Properties predicted by machine learning for materials that may not exist

- As₄CaGa₄Te(110) slab [Pm]: ML-DFT-r2SCAN valence band maximum below the vacuum level 4.9 eV
- GePb2S4 [Pm], (10-1) surface: ML-DFT-r2SCAN valence band maximum below the vacuum level 5.5 eV
- C₂MgO₆Sr(101̄4) slab [R3̄]: ML-r2SCAN+rVV10 valence band maximum below the vacuum level 6.3 eV
- W2TeSe3 [R3m], (11-20) surface: ML-r2SCAN+rVV10 valence band maximum below the vacuum level 4.9 eV
- CdCs₂Pb(100) slab [Cmcm]: ML-r2SCAN+rVV10 valence band maximum below the vacuum level 1.6 eV
- O₉Sb₃Sc(001) slab [P2₁/m]: ML-DFT-r2SCAN valence band maximum below the vacuum level 7.2 eV
- Ni2SnO5 [P21/c], (001) surface: ML-r2SCAN+U+rVV10 valence band maximum below the vacuum level 6.7 eV
- GdO₄Sb(101) slab [P2/c]: ML-DFT-r2SCAN valence band maximum below the vacuum level 6.8 eV
- CdLi₂S₂Se₂Sn(010) slab [C2]: ML-r2SCAN+rVV10 valence band maximum below the vacuum level 6.3 eV
- Ga₂O₅Sr₂(001) slab [Cmce]: ML-DFT-r2SCAN valence band maximum below the vacuum level 5.3 eV
- CdSi2 [Pna21], (100) surface: ML-DFT-r2SCAN valence band maximum below the vacuum level 4.7 eV
- AlCsSb(100) slab [C222₁]: ML-DFT-r2SCAN valence band maximum below the vacuum level 2.0 eV
- C₇Ga₄Si₄(0001) slab [P3̄m1]: ML-DFT-r2SCAN valence band maximum below the vacuum level 3.7 eV
- BaMoO₄(210) slab [Pnma]: ML-DFT-r2SCAN valence band maximum below the vacuum level 7.6 eV
- Cr₂HfO₈(110) slab [C2/c]: ML-DFT-r2SCAN valence band maximum below the vacuum level 9.1 eV
- Rb₄S₄V(100) slab [C2/c]: ML-DFT-r2SCAN valence band maximum below the vacuum level 2.1 eV
- MgMn3O(PO4)3 [P21/m], (001) surface: ML-DFT-r2SCAN valence band maximum below the vacuum level 7.1 eV
- Ca2O(O2) [P2/c], (121) surface: ML-r2SCAN+rVV10 valence band maximum below the vacuum level 4.4 eV
- AgNO₅V(111̄) slab [P2₁/c]: ML-r2SCAN+U+rVV10 valence band maximum below the vacuum level 6.8 eV
- NaCdBO3 [P-1], (001) surface: ML-DFT-r2SCAN valence band maximum below the vacuum level 5.2 eV
- AgCl₈Mg₃(101̄) slab [C2/m]: ML-r2SCAN+rVV10 valence band maximum below the vacuum level 7.4 eV
- CuGaMnSe₃(001) slab [I4̄2d]: ML-r2SCAN+rVV10 valence band maximum below the vacuum level 5.6 eV
- AlC₃GeMgN₇(100) slab [I4̄2d]: ML-DFT-r2SCAN valence band maximum below the vacuum level 6.3 eV
- ZnGaAlGeSb4 [I-4], (211) surface: ML-DFT-r2SCAN valence band maximum below the vacuum level 4.7 eV
- LaSiBiTe2 [P-1], (112) surface: ML-r2SCAN+rVV10 valence band maximum below the vacuum level 4.7 eV
- Na4La4MgWO16 [Fdd2], (110) surface: ML-r2SCAN+rVV10 valence band maximum below the vacuum level 4.5 eV
- Li2Ni(CO3)2 [P21/c], (10-2) surface: ML-DFT-r2SCAN valence band maximum below the vacuum level 5.9 eV
- AlGaMnTe₄(001) slab [P1̄]: ML-r2SCAN+rVV10 valence band maximum below the vacuum level 5.3 eV
- Al₁₀Ba₃GeO₂₀(101̄) slab [C2/m]: ML-DFT-r2SCAN valence band maximum below the vacuum level 6.0 eV
- Na3Hf5Ti8Al3O32 [P31c], (10-10) surface: ML-r2SCAN+rVV10 valence band maximum below the vacuum level 6.7 eV
- AsOSrZn(112̄2) slab [P3̄m1]: ML-DFT-r2SCAN valence band maximum below the vacuum level 3.4 eV
- GeO₅Tb₂(100) slab [P2₁/c]: ML-DFT-r2SCAN (remark: 4f levels left out) valence band maximum below the vacuum level 6.2 eV